{"compound": "TiTaMo2", "space_group": "Fm-3m", "method": "ML-r2SCAN", "compression modulus [GPa]": 210}
{"compound": "ErLuFe", "space_group": "Pnma", "method": "ML-r2SCAN", "compression modulus [GPa]": 57}
{"compound": "Sr2Ca2AsC2", "space_group": "Pm", "method": "ML-r2SCAN", "compression modulus [GPa]": 37.8}
{"compound": "CuGaTeS", "space_group": "Pmm2", "method": "ML-r2SCAN", "compression modulus [GPa]": 66}
{"compound": "Be3Pb2O3", "space_group": "C2/m", "method": "ML-r2SCAN+rVV10", "compression modulus [GPa]": 63}
{"compound": "MgZr5P6", "space_group": "C2/m", "method": "ML-r2SCAN", "compression modulus [GPa]": 126}
{"compound": "Tl2MgUSe4", "space_group": "P2/m", "method": "ML-r2SCAN+D4", "compression modulus [GPa]": 41.6}
{"compound": "LiAlZr2N4", "space_group": "Pnnm", "method": "ML-r2SCAN", "compression modulus [GPa]": 179}